Calculated results with some random noise added

wurtzite GaN in P63mc, C on Ga's site next to Li on Ga's site by approximate HSE06 → binding energy (positive if they attract) (C_Ga(+1) + Li_Ga(0) → C_Ga–Li_Ga(+1)) 1.66 eV
hafnium(IV) oxide in Pca21, orthorhombic, F–Si complex (F_{O}–Si_{Hf}) by approximate HSE06 → binding energy (positive if they attract) (between neutral defects) 1.7 eV
wurtzite aluminium nitride, B–Zr complex (B_{Al}–Zr_{Al}) by approximate HSE06 → binding energy (positive if they attract) (B_Al(0) + Zr_Al(+1) → B_Al–Zr_Al(+1)) 0.61 eV
3C-SiC in F-43m, Al on Si's site next to a vacancy of Si by approximate HSE06 (remark: Al_Si–v_Si(+1) can rearrange into a lower defect; Al_Si–v_Si can rearrange into a lower defect; Al_Si(0) may not be converged; v_Si(+1) can rearrange into a lower defect; v_Si can rearrange into a lower defect) → binding energy (positive if they attract) (Al_Si(0) + v_Si(+1) → Al_Si–v_Si(+1)) 0.32 eV
α-aluminum(III) oxide, N–N complex (N_{O}–N_{O}) by approximate HSE06 (remark: the host may rearrange around N_O–N_O(+3)) → binding energy (positive if they attract) (N_O(+1) + N_O(+2) → N_O–N_O(+3)) 3.27 eV
ordered Hf0.5Zr0.5O2 in Pc, monoclinic, Si–W complex (Si_{Hf}–W_{Hf}), ordered alloy by approximate HSE06 (remark: some electrons of Si_Hf–W_Hf(-6) may be the host's own; Si_Hf–W_Hf(-6) may not be converged; the host may rearrange around Si_Hf–W_Hf(-6); some electrons of Si_Hf(-2) may be the host's own; some electrons of W_Hf(-4) may be the host's own) → binding energy (positive if they attract) (Si_Hf(-2) + W_Hf(-4) → Si_Hf–W_Hf(-6)) -0.35 eV
monoclinic ZrO2 in P21/c, Cl on O's site next to Mg on Zr's site by approximate HSE06 → binding energy (positive if they attract) (Fermi level at the conduction band's bottom) 1.22 eV
monoclinic gallium sesquioxide, Ge–O complex (Ge_{Ga}–O_{i}) by approximate HSE06 → binding energy (positive if they attract) (Ge_Ga(+1) + O_i(+1) → Ge_Ga–O_i(+2)) -0.56 eV
diamond cubic Si in Fd-3m, C on Si's site next to Zn on Si's site by approximate HSE06 → binding energy (positive if they attract) (C_Si(0) + Zn_Si(0) → C_Si–Zn_Si(0)) 0.98 eV
quartz (silicon(IV) oxide) in P3221, trigonal, C–O complex (C_{Si}–O_{i}) by approximate HSE06 (remark: the host may rearrange around C_Si–O_i(+2)) → binding energy (positive if they attract) (Fermi level at the valence band's top) 1.49 eV
diamond (carbon), Ge–Ge complex (Ge_{C}–Ge_{C}) by approximate HSE06 → binding energy (positive if they attract) (Fermi level at mid-gap) -2.89 eV
HfSiO4 in I41/amd, B on Si's site next to Si on Hf's site by approximate HSE06 → binding energy (positive if they attract) (between neutral defects) 0.97 eV